ML estimates for possibly hypothetical materials (not first-principles results).

crystal & space group & theory & result \\
\hline
AlPt$_{6}$Pr$_{5}$ & Immm & ML-r2SCAN & lowest plasma frequency 2.72 eV \\
GaZn$_{2}$Mg$_{4}$S$_{7}$ & I2$_{1}$2$_{1}$2$_{1}$ & ML-r²SCAN shifted to the HSE06 gap & predicted onset above band gap 0.302 eV \\
Hg3TcF6 & P21/c & ML-r²SCAN shifted to the HSE06 gap & predicted onset above band gap 0.497 eV \\
Pt$_{7}$YSb$_{2}$ & I4/mmm & ML-r2SCAN & absorption of a small sphere in water (700 to 1350 nm) 4.32 μm²/μm³ \\
IrNiLa & P4/nmm & ML-r2SCAN & reflectance (550 nm) 56.5 % \\
Ba3Sr4Er5 & P-1 & ML-r2SCAN & elastic constant (C11) 36 GPa \\
PdY$_{6}$Br$_{10}$ & P-1 & ML-r²SCAN+rVV10 & gap slope with pressure -111 meV/GPa \\
TaCuAcSrO$_{6}$ & P-3m1 & ML-r²SCAN+U & predicted least direct gap 1.88 eV \\